Machine-learning estimates, not calculations

Task: estimate the surrogate r2SCAN+rVV10 result for a Li (110)/Sn-terminated CaSnO₃ (010) (orthorhombic perovskite type) stack (remark: this method failed a lab check: a work of adhesion's change between two substrates).
Answer: work of interfacial separation per unit area 3.1 J/m2

Task: estimate the surrogate r2SCAN+rVV10 result for the kagome CoSn (0001)/rhombohedral Ni₃C (10-14) interface.
Answer: interface separation energy 4.2 J/m2

Task: estimate the surrogate r2SCAN+rVV10 result for the hexagonal YGa₂ (11-20)/tetragonal Ba₃In₂O₆ (001) interface (remark: this method failed a lab check: work of separation).
Answer: interface separation energy 1.4 J/m2

Task: estimate the surrogate r2SCAN+rVV10 result for the cubic CdTe (110)/cubic ZnS (110) interface.
Answer: interface separation energy 0.3 J/m2

Q: What does surrogate r2SCAN+rVV10 give for the orthorhombic BaCeO₃ (001)/cubic Mg₂Ge (110) interface?
A: The interface separation energy is 1.7 J/m2.

Task: estimate the surrogate r2SCAN+rVV10 result for the marcasite-type NiSb₂ (010)/hexagonal Hf (0001) interface.
Answer: interface separation energy 2.6 J/m2

Task: estimate the surrogate r2SCAN+rVV10 result for the cubic Mg₃NF₃ (100)/orthorhombic BaH₂ (001) interface.
Answer: interface separation energy 0.8 J/m2

Q: What does surrogate r2SCAN+rVV10 give for the rhombohedral B₆As (01-12)/cubic PbTiO₃ (110) interface?
A: The interface separation energy is 2.2 J/m2.

Task: estimate the surrogate r2SCAN+rVV10 result for the cubic ZnAl₂O₄ (100)/cubic Cu₃TaSe₄ (100) interface.
Answer: interface separation energy 0.8 J/m2

Q: What does surrogate r2SCAN+rVV10 give for the hexagonal AuSn (10-11)/B₂₇-TiB (210) interface?
A: The interface separation energy is 2.6 J/m2.

Task: estimate the surrogate r2SCAN+rVV10 result for the kagome CoSn (0001)/cubic Cu₃Au (111) interface.
Answer: interface separation energy 3.4 J/m2

Q: What does surrogate r2SCAN+rVV10 give for the tetragonal FePd (101)/fluorite-type PtIn₂ (110) interface?
A: The interface separation energy is 2.5 J/m2.

Task: estimate the surrogate r2SCAN+rVV10 result for the cubic CoGa (110)/tetragonal Si₃Ge (112) [diamond structure (110)] interface (remark: this method failed a lab check: work of separation).
Answer: interface separation energy 2.5 J/m2

Q: What does surrogate r2SCAN+rVV10 give for the cubic Y₂Ti₂O₇ (100)/cubic SnTe (100) interface?
A: The interface separation energy is 0.5 J/m2.

Task: estimate the surrogate r2SCAN+rVV10 result for the marcasite-type NiSb₂ (010)/cubic ScB₁₂ (110) interface.
Answer: interface separation energy 2.1 J/m2

Q: What does surrogate r2SCAN+rVV10 give for the tetragonal YSi₂ (103)/monoclinic In₂Ge₂O₇ (110) interface (remark: this method failed a lab check: work of separation)?
A: The interface separation energy is 1.4 J/m2.